Output of a DFT surrogate for materials that may not exist (not simulated directly)

TlAl3(BO3)4 (R32) by ML-r²SCAN+rVV10 -> predicted band gap 2.2 eV
melt-quenched amorphous Te<sub>0.43</sub>S<sub>0.31</sub>Zr<sub>0.26</sub> by ML-r²SCAN (remark: a learned potential made the glass) -> static dielectric constant 23